Properties predicted by machine learning for materials that may not exist (not calculations):

We ran ML-r2SCAN+rVV10 with HSE06 band edges on the cubic ScAuSn(110)/rhombohedral CaSnF₆(011̄2) interface and found that its ΔEv (ScAuSn relative to CaSnF₆) is 7.04 eV.